Estimates for ideal, clean interfaces

- Pd(100) deposited on GaP(100): ML-r²SCAN+rVV10 (remark: this method failed a lab check: work of separation) work of separation 3.69 J/m²
- NiB(110) deposited on Mo₅Si₃(100): ML-r²SCAN+rVV10 work of separation 4.23 J/m²
- TbAs(100) deposited on Lu₂Si₂O₇(110): ML-r²SCAN+rVV10 (remark: this method failed a lab check: work of separation) work of separation 0.85 J/m²
- β-silicon nitride-type Si₃N₄(0001) with a Nb(110) overlayer: ML-r²SCAN+rVV10 (remark: this method failed its lab check) work of separation 3.4 J/m²
- VB(111) with a Pt(111) overlayer: ML-r²SCAN+rVV10 (remark: this method has passed no lab check, and failed one on pairs that react) work of separation 4.87 J/m²
- TaC(001) with a RuAl(110) overlayer: ML-r²SCAN+rVV10 (remark: this method has passed no lab check, and failed one on pairs that react) work of separation 3.1 J/m²
- CuAu(101) deposited on BiI₃(0001): ML-r²SCAN+rVV10 (remark: this method failed a lab check: work of separation) work of separation 0.54 J/m²
- Ti₃InN(111) deposited on BaNb₇O₉(001): ML-r²SCAN+rVV10 work of separation 2.17 J/m²